Surrogate-model predictions

formula & functional & remark & work of separation [J/m²] \\
\hline
Pm-3n Mo$_3$Si(100) deposited on I4$_1$/a SrZnF$_4$(001) & ML-r²SCAN+rVV10 & this method failed a lab check: work of separation & 0.85 \\
P63/mmc Zr2N2S(0001) on P-3m1 MgCl2(0001) & ML-r²SCAN+rVV10 & - & 0.33 \\
I4/mmm CaO2(001) on P-3m1 Mg3Sb2(10-11) & ML-r²SCAN+rVV10 & - & 0.65 \\
Fddd TiSi2(111) on I41/amd WB(001) & ML-r²SCAN+rVV10 & - & 3.17 \\